Machine-learning estimates, not calculations

estimated HSE06 run on wurtzite GaN, defect pair of the vanadium interstitial and a substitutional tin impurity at the gallium site finished: binding energy Eb (neutral pair from neutral constituents, positive if bound) = 0.37 eV
ML-HSE06 run on α-quartz SiO2, Cu atom occupying a Si site paired with an O interstitial finished: complex binding energy with E_F at mid-gap = 1.66 eV
ML-HSE06 run on monoclinic HfO2 (P21/c), Ta substituting for Hf and Cd at a site normally held by Hf side by side finished: binding energy of the neutral pair = 3.88 eV
surrogate HSE06 run on 3C-SiC (F-43m), nearest-neighbor pair of La substituting for C and Al at a C site finished: binding energy of the +1 complex = 1.46 eV
ML-estimated HSE06 run on CuAu-I ordered InGaAs2 (P-4m2), nearest-neighbour configuration of the B-on-In substitution and the Li_In substitutional defect, an ordered alloy finished: complex binding energy, B_In(0) + Li_In(-1) → B_In–Li_In(-1) = 0.09 eV
surrogate HSE06 run on rhombohedral LaAlO3 (R-3c), nearest-neighbor pair of Zn replacing an Al atom and Zn on the Al site finished: binding energy (positive if they attract) (Zn_Al(-1) + Zn_Al(-1) → Zn_Al–Zn_Al(-2)) = -0.13 eV
surrogate HSE06 run on theta-Al2O3, complex of Ag on the Al site and an extra, interstitial Cr atom finished: pair binding energy (Ag_Al(0) + Cr_i(+3) → Ag_Al–Cr_i(+3)) = 1.26 eV
ML-predicted HSE06 run on ZB GaAs, Be_Ga-Y_Ga complex finished: neutral-state association energy = 0.13 eV
ML-predicted HSE06 run on HfZrO4 (Pc), Fe at a site normally held by Hf and substitutional Al on the Hf site side by side, an ordered alloy finished: energy lowering upon pairing, Al_Hf(-1) + Fe_Hf(-1) → Al_Hf–Fe_Hf(-2) = 0.01 eV
ML-HSE06 run on zinc-blende CdTe (F-43m), single Li interstitial adjacent to O occupying one Te site finished: binding energy of the neutral pair = 0.15 eV
surrogate HSE06 run on BN (F-43m), extra, interstitial Cu atom beside Cl at a N site finished: binding energy (Fermi level at mid-gap) = -1.35 eV
estimated HSE06 run on InGaZnO4 (P2/m), Fe on In's site next to Ti on Ga's site, an ordered alloy finished: binding energy at E_F = the conduction band's bottom = 0.44 eV
ML-predicted HSE06 run on wurtzite AlN, nearest-neighbor pair of substitutional La on the Al sublattice and Ga in place of one Al atom finished: binding energy with pair and constituents neutral = 0.02 eV
ML-HSE06 run on bulk 2H-MoS2, Re_Mo-Sn_Mo pair finished: binding energy (positive if they attract) (Fermi level at the conduction band's bottom) = 0.41 eV
surrogate HSE06 run on silicon, Pd_Si-Cu_i complex finished: binding energy for Pd_Si(-1) + Cu_i(+1) → Pd_Si–Cu_i(0) = 0.87 eV
ML-predicted HSE06 run on wurtzite ZnO (P63mc), C occupying one O site in the first coordination shell of Te on the O sublattice finished: binding energy (positive if they attract) (C_O(0) + Te_O(0) → C_O–Te_O(0)) = 0.75 eV
surrogate HSE06 run on β-Ga2O3, nearest-neighbor pair of a Ga atom at an interstitial site and substitutional P on the Ga sublattice finished: stabilization energy of the pair in P_Ga(0) + Ga_i(+1) → P_Ga–Ga_i(+1) = 1.63 eV
ML-predicted HSE06 run on sinoite (Si2N2O), interstitial Be beside Al replacing a Si atom finished: binding energy (positive if they attract) (Al_Si(-1) + Be_i(0) → Al_Si–Be_i(-1)) = 0.32 eV
surrogate HSE06 run on monoclinic ZrO2, Ba-on-Zr substitution in the first coordination shell of As at a site normally held by O finished: neutral complex dissociation energy = 3.36 eV
ML-HSE06 run on bulk 2H-WS2, nearest-neighbor pair of Ti replacing a W atom and a C_W substitution finished: neutral binding energy = 0.42 eV
ML-predicted HSE06 run on α-quartz GeO2 (P3121), As_Ge-P_O pair finished: binding energy (positive if they attract) (As_Ge(+1) + P_O(-1) → As_Ge–P_O(0)) = 1.99 eV
ML-estimated HSE06 run on c-BAs, silicon on the arsenic site paired with a N_i interstitial finished: neutral complex dissociation energy = 1.5 eV
ML-estimated HSE06 run on fluorite CaF2, Li-on-Ca substitution with Ta on the Ca sublattice as its nearest neighbour finished: binding energy (positive if they attract) (between neutral defects) = 7.16 eV
ML-estimated HSE06 run on β-Si3N4 (P63/m), single Y atom replacing Si directly beside O on the N sublattice finished: binding energy at E_F = the valence band's top = 1.11 eV
ML-estimated HSE06 run on sphalerite ZnTe, nearest-neighbor pair of Mg in place of one Zn atom and Al replacing a Zn atom finished: binding energy of the pair in charge state +1 = 0.07 eV
estimated HSE06 run on C (Fd-3m), cobalt atom at an interstitial site beside niobium substituting for carbon finished: binding energy in the neutral charge state = 2.28 eV
estimated HSE06 run on zinc-blende AlAs (F-43m), Br-on-As substitution and the Si_Al substitutional defect side by side finished: binding energy of the pair in charge state +1 = 0.39 eV